Surrogate-model predictions

With ML-r2SCAN+rVV10 shifted to the HSE06 gap, we obtain for Ca3CdPBr5 in C2/m a long-wavelength birefringence of 0.051.
With ML-r2SCAN+rVV10 shifted to the HSE06 gap, we obtain for CdTmNaTe$_{3}$ (cadmium thulium sodium telluride) in P2$_{1}$/m a long-wavelength birefringence of 0.123.
Calculations on CaZnSi$_{2}$O$_{6}$ in C2/c with ML-r2SCAN shifted to the HSE06 gap yield a long-wavelength birefringence of 0.029.
Calculations on Ca$_{6}$Sb$_{3}$P in P2$_{1}$/c with ML-r2SCAN+rVV10 shifted to the HSE06 gap yield a long-wavelength birefringence of 0.069.
Calculations on CsRbPuTa3O12 in R-3m with ML-r2SCAN shifted to the HSE06 gap yield a long-wavelength birefringence of 0.0139.
With ML-r2SCAN shifted to the HSE06 gap, we obtain for SrAl$_{6}$Ga$_{6}$O$_{19}$ (strontium aluminum gallium oxide) in P6$_{3}$mc a long-wavelength birefringence of 0.0100.
Calculations on NdGeSbO$_{6}$ in P312 with ML-r2SCAN shifted to the HSE06 gap yield a long-wavelength birefringence of 0.029.
With ML-r2SCAN shifted to the HSE06 gap, we obtain for K2SnGe2F8 in Cmce a long-wavelength birefringence of 0.045.
Calculations on Li$_{2}$Ge$_{3}$Br$_{8}$ in C2/m with ML-r2SCAN+rVV10 shifted to the HSE06 gap yield a long-wavelength birefringence of 0.061.
Calculations on Cs$_{5}$SbS$_{4}$Cl$_{2}$ in Amm2 with ML-r2SCAN+rVV10 shifted to the HSE06 gap yield a long-wavelength birefringence of 0.0157.
Calculations on N$_{17}$S$_{12}$ in P1 with ML-r2SCAN+rVV10 shifted to the HSE06 gap yield a long-wavelength birefringence of 0.46.
Calculations on LiCuScF$_{6}$ (lithium copper scandium fluoride) in P4$_{2}$nm with ML-r2SCAN+U shifted to the HSE06 gap yield a long-wavelength birefringence of 0.029.
With ML-r2SCAN shifted to the HSE06 gap, we obtain for LiLaMgWO6 in C2/m a long-wavelength birefringence of 0.045.
With ML-r2SCAN shifted to the HSE06 gap, we obtain for KNaLa$_{2}$O$_{4}$ (potassium sodium lanthanum oxide) in Cmcm a long-wavelength birefringence of 0.040.
With ML-r2SCAN shifted to the HSE06 gap, we obtain for K$_{3}$Eu(AsO$_{4}$)$_{2}$ in P1 a long-wavelength birefringence of 0.033.
Calculations on MnSb$_{3}$AsO$_{12}$ in P-1 with ML-r2SCAN+U shifted to the HSE06 gap yield a long-wavelength birefringence of 0.125.
Calculations on Na4PdIn3O8 in C2/m with ML-r2SCAN shifted to the HSE06 gap yield a long-wavelength birefringence of 0.215.
Calculations on paralaurionite (HPbClO) with ML-r2SCAN+rVV10 shifted to the HSE06 gap yield a long-wavelength birefringence of 0.084.
With ML-r2SCAN shifted to the HSE06 gap, we obtain for BaZrPa$_{4}$Pb$_{2}$O$_{16}$ in Pna2$_{1}$ a long-wavelength birefringence of 0.029.
With ML-r2SCAN+U shifted to the HSE06 gap, we obtain for NdAsMoO6 in P-31c a long-wavelength birefringence of 0.117.
With ML-r2SCAN+rVV10 shifted to the HSE06 gap, we obtain for Rb$_{4}$Na$_{2}$SnGe$_{2}$Cl$_{8}$F$_{4}$ in Cm a long-wavelength birefringence of 0.127.
With ML-r2SCAN+U+rVV10 shifted to the HSE06 gap, we obtain for W(NH$_{3}$)$_{4}$(NO$_{2}$)$_{2}$ in C2/m a long-wavelength birefringence of 0.116.
With ML-r2SCAN shifted to the HSE06 gap, we obtain for Na$_{3}$LiIrO$_{4}$ (sodium lithium iridium oxide) in C2/c a long-wavelength birefringence of 0.32.
Calculations on SmBSeS in Cc with ML-r2SCAN shifted to the HSE06 gap yield a long-wavelength birefringence of 0.224.